ML estimates:

| formula | space group | case | theory | remark | result |
|---|---|---|---|---|---|
| AlF3 | Cmcm | S on F's site, in the growth that favours it most | ML-r2SCAN with HSE06 band edges | further charges may be stable | formation energy with Fermi level in mid gap 2.5 eV |
| MgAu2HfO4 | P2/c | N on O's site | an ML model of the study of a defect (r2SCAN, against HSE06's band edges) | further charges may be stable | defect's formation energy in mid-gap, under the growth that favours it 3.9 eV |
| InGaAs2 | P-4m2 | Mn-on-Ga substitution (Mn_Ga), under the most favorable growth conditions for the defect | ML-r2SCAN+rVV10 with HSE06 band edges | further charges may be stable | formation energy with Fermi level in mid gap 0.5 eV |
| CdMnSe2 | P3m1 | vacant Se site (Va_Se), under the most favorable growth conditions for the defect | ML-r2SCAN+rVV10 with HSE06 band edges | further charges may be stable | formation energy with Fermi level in mid gap 1.6 eV |
| AgIn2AsS2 | I-4m2 | Ce on Ag's site, in the growth that favours it most | ML-r2SCAN+rVV10 with HSE06 band edges | further charges may be stable | formation energy with Fermi level in mid gap 1.3 eV |
| Ruddlesden–Popper Ba3Zr2O7 | - | Nb-on-Zr substitution (Nb_Zr), under the most favorable growth conditions for the defect | ML-r2SCAN with HSE06 band edges | further charges may be stable | formation energy with Fermi level in mid gap -0.8 eV |
| RaCa2O3 | P-3m1 | Li-on-Ca substitution (Li_Ca), under the most favorable growth conditions for the defect | ML-r2SCAN with HSE06 band edges | further charges may be stable | formation energy with Fermi level in mid gap 0.2 eV |
| CsLiThTe3 | Cmcm | Li on Th's site, in the growth that favours it most | ML-r2SCAN with HSE06 band edges | further charges may be stable | formation energy with Fermi level in mid gap 0.9 eV |
| MgBe2S3 | Cc | Sn-on-S substitution (Sn_S), under the most favorable growth conditions for the defect | ML-r2SCAN with HSE06 band edges | further charges may be stable | formation energy with Fermi level in mid gap 3.1 eV |
| CuAlO2 | R-3m | N-on-O substitution (N_O), under the most favorable growth conditions for the defect | ML-r2SCAN with HSE06 band edges | further charges may be stable | formation energy with Fermi level in mid gap 3.3 eV |
| Mg3CdSe4 | I-42m | As on Se's site | an ML model of the study of a defect (r2SCAN+rVV10, against HSE06's band edges) | further charges may be stable | defect's formation energy in mid-gap, under the growth that favours it 1.5 eV |
| AlN | F-43m | Ti on Al's site | an ML model of the study of a defect (r2SCAN, against HSE06's band edges) | further charges may be stable | defect's formation energy in mid-gap, under the growth that favours it 0.6 eV |
| BiScS3 | P21/m | Zr-on-Sc substitution (Zr_Sc), under the most favorable growth conditions for the defect | ML-r2SCAN+rVV10 with HSE06 band edges | further charges may be stable | formation energy with Fermi level in mid gap -0.1 eV |
| CsNa2Ho(PO4)2 | P-3m1 | vacant Na site (Va_Na), under the most favorable growth conditions for the defect | ML-r2SCAN with HSE06 band edges | further charges may be stable | formation energy with Fermi level in mid gap -0.6 eV |
| Ca6Y2Ga4O15 | C2 | Y on Ca's site, in the growth that favours it most | ML-r2SCAN with HSE06 band edges | further charges may be stable | formation energy with Fermi level in mid gap -0.8 eV |
| CdGa15As15Po | Cm | interstitial Cd, in the growth that favours it most | ML-r2SCAN+rVV10 with HSE06 band edges | further charges may be stable | formation energy with Fermi level in mid gap 2.4 eV |
| InAlN2 | Pmc21 | Fe-on-Al substitution (Fe_Al) | an ML model of the study of a defect (r2SCAN+rVV10, against HSE06's band edges) | further charges may be stable | defect's formation energy in mid-gap, under the growth that favours it 0.7 eV |
| Na2HfSi2O7 | P-1 | Al-on-Hf substitution (Al_Hf), under the most favorable growth conditions for the defect | ML-r2SCAN with HSE06 band edges | further charges may be stable | formation energy with Fermi level in mid gap 0.7 eV |
| BaNi3Se4 | P2 | vacant Ni site (Va_Ni), under the most favorable growth conditions for the defect | ML-r2SCAN+rVV10 with HSE06 band edges | further charges may be stable | formation energy with Fermi level in mid gap 0.8 eV |
| KNa3V4O12 | P2/c | native O interstitial (O_i), under the most favorable growth conditions for the defect | ML-r2SCAN with HSE06 band edges | further charges may be stable | formation energy with Fermi level in mid gap 2.0 eV |
| Cu3TaS4 | P-43m | P-on-S substitution (P_S) | an ML model of the study of a defect (r2SCAN, against HSE06's band edges) | further charges may be stable | defect's formation energy in mid-gap, under the growth that favours it 1.2 eV |
| RbTlGeO3 | P-1 | interstitial Mg atom (Mg_i) | an ML model of the study of a defect (r2SCAN, against HSE06's band edges) | further charges may be stable | defect's formation energy in mid-gap, under the growth that favours it 2.6 eV |
| MgMnScO4 | P43 | Al-on-Mn substitution (Al_Mn), under the most favorable growth conditions for the defect | ML-r2SCAN with HSE06 band edges | further charges may be stable | formation energy with Fermi level in mid gap 0.8 eV |
| KHF2 | I4/mcm | O on F's site, in the growth that favours it most | ML-r2SCAN with HSE06 band edges | further charges may be stable | formation energy with Fermi level in mid gap 1.9 eV |
| CuAlAs4 | P41 | antisite Al on the Cu sublattice (Al_Cu), under the most favorable growth conditions for the defect | ML-r2SCAN+rVV10 with HSE06 band edges | further charges may be stable | formation energy with Fermi level in mid gap 1.4 eV |
| Ni2RhTaO6 | I4/m | Pt-on-Ni substitution (Pt_Ni), under the most favorable growth conditions for the defect | ML-r2SCAN with HSE06 band edges | further charges may be stable | formation energy with Fermi level in mid gap 1.9 eV |
| IrSbP | P21/c | O on P's site, in the growth that favours it most | ML-r2SCAN with HSE06 band edges | further charges may be stable | formation energy with Fermi level in mid gap 2.6 eV |
| MnHgSi2P4 | I-4 | Hg on Mn's site, in the growth that favours it most | ML-r2SCAN with HSE06 band edges | further charges may be stable | formation energy with Fermi level in mid gap 0.1 eV |
| ZnP2S6 | C2/c | F-on-S substitution (F_S), under the most favorable growth conditions for the defect | ML-r2SCAN with HSE06 band edges | further charges may be stable | formation energy with Fermi level in mid gap 1.2 eV |
| AgInGeSe4 | I-4 | antisite Ag on the In sublattice (Ag_In), under the most favorable growth conditions for the defect | ML-r2SCAN+rVV10 with HSE06 band edges | further charges may be stable | formation energy with Fermi level in mid gap 0.9 eV |
| GeSiP2 | R3m | interstitial H atom (H_i) | an ML model of the study of a defect (r2SCAN, against HSE06's band edges) | further charges may be stable | defect's formation energy in mid-gap, under the growth that favours it 1.6 eV |
| Cd2TeSe | I-42d | interstitial H, in the growth that favours it most | ML-r2SCAN+rVV10 with HSE06 band edges | further charges may be stable | formation energy with Fermi level in mid gap 1.6 eV |